Machine-learning estimates for known or invented materials (not calculations):

Hf3ZrO8 [P1], S on O's site, in the growth that favours it most
functional: ML-r²SCAN with HSE06 band edges
remark: further charges may be stable
midgap formation energy: 2.21 eV

Hf2(CN2)N2 [P-3m1], interstitial Cl, in the growth that favours it most
functional: ML-r²SCAN with HSE06 band edges
remark: further charges may be stable
midgap formation energy: 4.39 eV

Cu<sub>3</sub>NbSe<sub>2</sub>S<sub>2</sub> [Cmm2], Ti atom occupying a Nb lattice site (Ti<sub>Nb</sub>), growth conditions giving the lowest defect formation energy
functional: ML-r²SCAN with HSE06 band edges
remark: further charges may be stable
midgap formation energy: -0.23 eV

LaMg<sub>3</sub>Bi<sub>3</sub> [R-3], Ce atom occupying a La lattice site (Ce<sub>La</sub>), growth conditions giving the lowest defect formation energy
functional: ML-r²SCAN+rVV10 with HSE06 band edges
remark: further charges may be stable
midgap formation energy: 0.12 eV

ordered CdSe<sub>0.25</sub>S<sub>0.75</sub> [Pmn2<sub>1</sub>], Na atom occupying a Cd lattice site (Na<sub>Cd</sub>)
functional: an ML model of the study of a defect (r²SCAN+rVV10, against HSE06's band edges, with one trapped carrier's self-interaction removed)
remark: further charges may be stable
mid-gap defect formation energy in the most favourable chemical-potential limit: 0.70 eV

ScCO<sub>3</sub> [R-3c], Hf atom occupying a Sc lattice site (Hf<sub>Sc</sub>), growth conditions giving the lowest defect formation energy
functional: ML-r²SCAN with HSE06 band edges
remark: further charges may be stable
midgap formation energy: 0.25 eV

ordered Mg<sub>0.5</sub>Cd<sub>0.25</sub>Zn<sub>0.25</sub>Se [I-42m], Li atom occupying a Mg lattice site (Li<sub>Mg</sub>), growth conditions giving the lowest defect formation energy
functional: ML-r²SCAN+rVV10 with HSE06 band edges
remark: further charges may be stable
midgap formation energy: 0.28 eV

SrMgO<sub>2</sub> [Cmcm], Mg on the Sr site (Mg<sub>Sr</sub>), growth conditions giving the lowest defect formation energy
functional: ML-r²SCAN with HSE06 band edges
remark: further charges may be stable
midgap formation energy: 1.57 eV